Learned estimates of DFT results for materials that may not exist (not simulated directly).

With ML-r²SCAN+rVV10, we obtain for cubic HfB12 (111) with a body-centered cubic Na (100) overlayer, coincidence cell 3 (remark: this method failed a lab check) a W_sep of 1.97 J m⁻².
With ML-r²SCAN+rVV10, we obtain for trigonal TiTe2 (0001) with a tetragonal WSi2 (110) overlayer (remark: this method failed a lab check) a W_sep of 1.04 J m⁻².
Calculations on tetragonal SnO2 (101) with a hexagonal Ti (0001) overlayer with ML-r²SCAN+rVV10 (remark: this method failed a lab check) yield a W_sep of 6.30 J m⁻².
Calculations on orthorhombic CdP2 (100) with an orthorhombic MgB4 (101) overlayer with ML-r²SCAN+rVV10 (remark: this method failed a lab check) yield a W_sep of 1.39 J m⁻².
With ML-r²SCAN+rVV10, we obtain for monoclinic NbSb2 (001) with a cubic ZnSe (100) overlayer (remark: this method failed a lab check) a W_sep of 1.72 J m⁻².
Calculations on cubic BP (111)B with a cubic AlAs (110) overlayer with ML-r²SCAN+rVV10 (remark: this method failed a lab check) yield a W_sep of 1.39 J m⁻².
Calculations on rhombohedral Ba2NF (10-14) with a hexagonal BeO (11-20) overlayer with ML-r²SCAN+rVV10 (remark: this method failed a lab check) yield a W_sep of 1.09 J m⁻².
Calculations on P4mm PbTiO3(100) on P-4m2 InGaSb2(100) [zincblende (110)] with ML-r²SCAN+rVV10 (remark: this method failed a lab check) yield a W_sep of 0.52 J m⁻².
Calculations on orthorhombic RuGa2 (001) with a hexagonal Hf5Al3N (0001) overlayer with ML-r²SCAN+rVV10 (remark: this method failed a lab check) yield a W_sep of 3.81 J m⁻².
With ML-r²SCAN+rVV10, we obtain for trigonal Ni2In3 (0001) with a B2 ThTe (100) overlayer, coincidence cell 3 (remark: this method failed a lab check) a W_sep of 2.87 J m⁻².
Calculations on R32 Ni3S2(10-11) on F-43m GaN(100) with ML-r²SCAN+rVV10 (remark: this method failed a lab check) yield a W_sep of 2.55 J m⁻².
Calculations on P63mc PbI2(0001) [4H polytype] on I4mm Pb2ZrTiO6(110) [perovskite (100)] with ML-r²SCAN+rVV10 (remark: this method failed a lab check) yield a W_sep of 0.32 J m⁻².